Machine-learning estimates, not calculations

Q: What does ML-HSE06 give for the interstitial Ge atom in the +2 charge state in WSe2 (bulk 2H)?
A: The energy barrier for diffusion (excluding formation) is 1.37 eV.

Q: What does ML-estimated r2SCAN give for Zr migration by the interstitial mechanism in YOF in R-3m (rhombohedral, charge 0)?
A: The migration enthalpy is 1.66 eV.

Task: estimate the ML-r2SCAN result for Al_int [+1] in zinc-blende ZnS.
Answer: migration enthalpy 1.04 eV

Q: What does estimated r2SCAN give for Mo atom at an interstitial site in charge state +1 in zinc-blende AlAs?
A: The activation energy for migration is 1.49 eV.